formula  symmetry  method  result
H16WC14O4  R3c  ML-HSE06  electronic permittivity 2.79
Cs2ZrAs2  Ibam  ML-r²SCAN  electronic permittivity 6.23
Ba4Cu2O7  C2/m  ML-r2SCAN+U and HSE06  electronic permittivity 5.23
FeMoF5  C2/c  ML-r2SCAN+U and HSE06  electronic permittivity 2.34
La4O4Se2S  Amm2  ML-r²SCAN  electronic permittivity 6.41
CaY2GeO6  R3  ML-HSE06  electronic permittivity 3.60
Rb3SiF7  P4/mbm  ML-r²SCAN  electronic permittivity 2.01
C8H14S4  P-1  ML-r2SCAN+rVV10 and HSE06  electronic permittivity 2.97
Nb12SeO33  C2  ML-r²SCAN  electronic permittivity 5.15
Cs2Tl8Al10HfGe9O40  P-4  ML-HSE06  electronic permittivity 2.87
La2Fe3O9H3  Pnma  ML-r²SCAN  electronic permittivity by r2SCAN 5.08
NaUN2  R-3m  ML-r²SCAN  electronic permittivity by r2SCAN 6.66
CdCuC4N4O4  P-1  ML-r2SCAN+rVV10 and HSE06  electronic permittivity 3.05
SrBeSi2Sn2O10  P21/m  ML-r²SCAN  electronic permittivity by r2SCAN 3.13
LaPrI3Br3  R-3  ML-HSE06  electronic permittivity 3.70
UTl3As2Pb2S9  C2/m  ML-HSE06  electronic permittivity 7.43